README: all listed values are machine-learned estimates of what the stated method would give and should not be cited as calculations or measurements. Some random noise has been added.

The best-site segregation energy that ML-r²SCAN assigns to B substituting for Si at the junction of NbGe2 and Si(111) (remark: an idealized interface) is -0.6 eV.
Within ML-HSE, the complex binding energy (neutral pair from neutral constituents, energy cost of separating the pair) for a P–As defect pair (P$_{In}$–As$_{O}$) in bixbyite indium sesquioxide comes to about 1.9 eV.
At the ML-HSE level, the binding energy of the complex for neutral defects (> 0 is attractive) for substitutional oxygen on the silicon site adjacent to substitutional platinum on the germanium site in zinc-blende Si₀.₅Ge₀.₅ (compositionally ordered alloy) is about 1.37 eV.
In this work, the binding energy (positive if they attract) (between neutral defects) for the P–Ag complex (P_Si–Ag_Ge) in zincblende SiGe (ordered alloy) at the ML-HSE level is 1.48 eV.
The short answer is that the ML-r²SCAN segregation energy (final minus initial energy as the dopant leaves the semiconductor interior for the best interface site) for the Pd interstitial at the interface that Si(111) forms with Au (remark: an idealized interface) is -1.6 eV.
In the case of the Mg_Si substitutional defect at the CaGe/SiGe(100) interface (remark: an idealized interface), the segregation energy (dopant energy at the best interface site minus that inside the semiconductor) from ML-r²SCAN is -1.6 eV.
The predicted dopant segregation energy for the V3Ge/Si(100) heterointerface hosting one O atom in an interstitial position (remark: an idealized interface), using ML-r²SCAN, is 1.0 eV.
We report the ML-HSE pairing energy (neutral pair from neutral constituents, positive means attraction) for vanadium on Sn's site next to interstitial F in rutile SnO2 (P42/mnm) as 3.3 eV.
Applied to an iron–oxygen defect pair (Fe_Sn–Oᵢ) in tetragonal stannous oxide, ML-HSE gives the Eb for neutral defects (positive means attraction) as 0.27 eV.
The ML-HSE value of the interstitial binding energy (relative to the existing neutral cluster and a distant neutral interstitial, positive if bound) for the complex formed when the Fe interstitial joins the dopant-decorated vacancy Se4V in Ge is 1.48 eV.
Property: segregation energy (best interface site versus semiconductor bulk, negative values favour pile-up); system: the W_i defect at the plane of contact between VNi2Ga and SiGe(110) (remark: an idealized interface); ML-r²SCAN value: -1.9 eV.
We report the ML-HSE E<sub>bind</sub> (energy released on pairing) for neutral pair from neutral constituents for the Ni<sub>i</sub>-Sb<sub>O</sub> associate in beta-gallium sesquioxide as 2.4 eV.
The entry for the WGe2 (MoSi2 type)/Si(110) interface with C occupying one Si site (remark: an idealized interface) records the ML-r²SCAN dopant segregation energy (positive if the dopant prefers the semiconductor interior to every interface site) as -0.8 eV.
